Calculated results with some random noise added

With approximate HSE06, we obtain for C at an O site next to C in place of one O atom in HfO2 (space group Pca21) (remark: a level of C_O–C_O may be missing) a thermodynamic charge transition level (+1/0) from the valence band of 3.49 eV. Calculations on Mn at a site normally held by Ga and Zn on the Ga sublattice on neighbouring sites in wurtzite GaN with approximate HSE06 yield a +1/0 thermodynamic level below the CBM of 2.32 eV.